Learned estimates of DFT results for known or invented materials (not first-principles results).

SnIn3Bi intermetallic (space group P-1) by ML-r²SCAN+rVV10 -> ω_p,max 6.74 eV
La9Sc3P2 (lanthanum scandium phosphide) (space group P-3m1) by ML-DFT-r2SCAN -> ω_p,max 2.22 eV